# Learned estimates of DFT results

We ran ML-HSE06, of the electrons alone, at long wavelengths on triclinic yttrium tantalum oxide (Y<sub>4</sub>Ta<sub>2</sub>O<sub>11</sub>) (P-1, triclinic) and found that its birefringence is 0.062.